Machine-learning estimates, not calculations

Crystal  Method  Remark  Result
ZnCl2 (110) [Pna21] deposited on CuScS2 (11-20) [P3m1]  ML-predicted r²SCAN+rVV10  -  ideal work of separation (W_sep) 0.57 J m-2
Nb3Si (110) [P42/n] deposited on TaN (10-10) [P-62m]  ML-predicted r²SCAN+rVV10  -  ideal work of separation (W_sep) 5.35 J m-2
ZrTe5 (010) [Cmcm] deposited on Co2MnGa (111) [Fm-3m]  ML-predicted r²SCAN+rVV10  -  ideal work of separation (W_sep) 1.73 J m-2
Ag (110) [Fm-3m] deposited on AgGaS2 (103) [I-42d]  ML-predicted r²SCAN+rVV10  this method failed a lab check: work of separation  ideal work of separation (W_sep) 1.08 J m-2
Mo5Ge3 (110) [I4/mcm] deposited on Ni (111) [Fm-3m]  ML-predicted r²SCAN+rVV10  -  ideal work of separation (W_sep) 3.87 J m-2
Ti3Al (0001) [P63/mmc] deposited on Ta5Si3 (110) [I4/mcm]  ML-predicted r²SCAN+rVV10  -  ideal work of separation (W_sep) 4.38 J m-2
Nb5Si3 (100) [I4/mcm] deposited on AcOBr (001) [P4/nmm]  ML-predicted r²SCAN+rVV10  this method failed a lab check: work of separation  ideal work of separation (W_sep) 0.42 J m-2
HoRh (110) [Pm-3m] deposited on Nb5Se4 (110) [I4/m]  ML-predicted r²SCAN+rVV10  -  ideal work of separation (W_sep) 1.89 J m-2
I4/mcm W5Si3(101) on P3121 GeO2(10-10)  ML-predicted r²SCAN+rVV10  this method failed a lab check: work of separation  ideal work of separation (W_sep) 3.12 J m-2
ZnTe (111)A [F-43m] deposited on Au2O3 (110) [Fdd2]  ML-predicted r²SCAN+rVV10  -  ideal work of separation (W_sep) 2.24 J m-2
Ru (0001) on a LiYF4 (101) substrate  ML-predicted r²SCAN+rVV10  this method failed a lab check: a work of adhesion's change between two substrates  separation work 0.59 J m-2
ThGe (100) [Fm-3m] deposited on V (111) [Im-3m]  ML-predicted r²SCAN+rVV10  -  ideal work of separation (W_sep) 2.86 J m-2
P63/mmc Ru(0001) on R3m Ga3PO7(11-20)  ML-predicted r²SCAN+rVV10  this method failed a lab check: work of separation  ideal work of separation (W_sep) 2.34 J m-2
Pt5Se4 (001) [P21/c] deposited on BaNbO3 (110) [Pm-3m]  ML-predicted r²SCAN+rVV10  -  ideal work of separation (W_sep) 1.02 J m-2
R32 Ni3S2(21-31) on I-42d AgAlTe2(110)  ML-predicted r²SCAN+rVV10  this method failed a lab check: work of separation  ideal work of separation (W_sep) 0.39 J m-2
BaPd (010) [Cmcm] deposited on PtGe2 (010) [Pnnm]  ML-predicted r²SCAN+rVV10  -  ideal work of separation (W_sep) 1.59 J m-2